Estimated by a model fitted to DFT

1. R-3m Ba3P2O8(0001) on I41/amd ScPO4(110): ML-predicted r2SCAN+rVV10 separation work 0.62 J/m²
2. film of InAs(110) (F-43m) on CuScS2(11-20) (P3m1): ML-predicted r2SCAN+rVV10 separation work 0.55 J/m²
3. Pm-3m NbIr3(111) on Pm-3m RuAl(100): ML-predicted r2SCAN+rVV10 separation work 5.17 J/m²
4. film of CrO2(100) (P42/mnm) on ScPt3(100) (Pm-3m): ML-predicted r2SCAN+rVV10 separation work 2.61 J/m²
5. film of TiAl(001) (P4/mmm) on Pd3S(001) (Cmcm): ML-predicted r2SCAN+rVV10 separation work 4.48 J/m²
6. film of Ni3P(110) (I-4) on NaScO2(10-14) (R-3m): ML-predicted r2SCAN+rVV10 (remark: this method failed a lab check: work of separation) separation work 0.85 J/m²
7. film of Ni3Sn4(100) (C2/m) on GaP(110) (F-43m): ML-predicted r2SCAN+rVV10 (remark: this method failed a lab check: work of separation) separation work 2.06 J/m²
8. film of TlI(111) (Cmcm) on ZnCN2(110) (I-42d): ML-predicted r2SCAN+rVV10 separation work 0.35 J/m²
9. film of Hf3Al3C5(0001) (P63/mmc) on AuZn(111) (Pm-3m): ML-predicted r2SCAN+rVV10 separation work 2.61 J/m²
10. P63/mmc Zn(0001) on Fm-3m Li2Se(111): ML-predicted r2SCAN+rVV10 (remark: this method failed a lab check: work of separation) separation work 0.45 J/m²
11. film of Sb2Se3(101) (Pnma) on CaS(100) (Fm-3m): ML-predicted r2SCAN+rVV10 separation work 0.34 J/m²
12. film of NbN(10-10) (P-6m2) on CdAs2(100) (I4122): ML-predicted r2SCAN+rVV10 (remark: this method failed a lab check: work of separation) separation work 0.68 J/m²
13. film of Cr3C(011) (Pnma) on TaAs(103) (I41md): ML-predicted r2SCAN+rVV10 separation work 3.57 J/m²
14. film of Cu3Al(100) (Pmmn) on CuBr(110) (F-43m): ML-predicted r2SCAN+rVV10 (remark: this method failed a lab check: work of separation) separation work 0.88 J/m²
15. film of Y2C(0001) (R-3m) on TbMg(110) (Pm-3m): ML-predicted r2SCAN+rVV10 separation work 1.64 J/m²
16. film of NbSi2(0001) (P6222) on YH2(111) (Fm-3m): ML-predicted r2SCAN+rVV10 separation work 2.34 J/m²